Surrogate-model predictions

4H-SiC, Ga on the Si sublattice as a nearest neighbour of one O atom in place of a host Si atom | estimated HSE06 | binding energy when E_F lies at the valence band's top: 0.95 eV